ML estimates

Task: estimate the ML-r2SCAN+rVV10 with HSE06 band edges result for the SrO-terminated strontium titanate (001)/molybdenum(110) interface.
Answer: electron barrier 0.20 eV

Task: estimate the ML-r2SCAN+rVV10 result for ScLiKBr5 (No. 15).
Answer: hole mass 3.17 m_e

Q: What does ML-r2SCAN give for C4H16I4N2O2Pb (No. 14)?
A: The electronic permittivity is 4.12.

Q: What does ML-r2SCAN give for GaCoV2(110) surface (No. 123)?
A: The surface energy is 2.18 J/m².